Rough figures, taken from calculations and perturbed at random.

Note that the approximate r²SCAN+rVV10 with HSE06 band edges valence offset (film less substrate) for P63mc GaN(10-10) on P63/mmc GaS(0001) is 0.38 eV.
We report the approximate r²SCAN+rVV10 with HSE06 band edges valence offset (film less substrate) for LaInO3(001) [Pnma] grown on PtAs2(110) [Pa-3] as -1.95 eV.
The approximate r²SCAN+rVV10 with HSE06 band edges number for the valence offset (film less substrate) of RbAu(110) [Pm-3m] grown on HfO2(10-1) [P21/c] is about 3.35 eV.
Using approximate r²SCAN+rVV10 with HSE06 band edges, we find that the valence offset (film less substrate) for Fm-3m PbSe(110) on Pnma Ca2SiO4(100) is about 3.36 eV.
The valence offset (film less substrate) that approximate r²SCAN+rVV10 with HSE06 band edges assigns to P41212 TeO2(110) on Pmn21 Ag3PSe4(010) is -1.2 eV.
Evaluating the valence offset (film less substrate) for Gd3NbO7(100) [Cmcm] grown on Zn2V2O7(021) [C2/m] (remark: 4f levels left out) with approximate r²SCAN+rVV10 with HSE06 band edges gives -0.09 eV.
[approximate r²SCAN+rVV10 with HSE06 band edges] The valence offset (film less substrate) for Pbcn Rh2O3(100) on C2221 Y3TaO7(010) is about -0.09 eV.
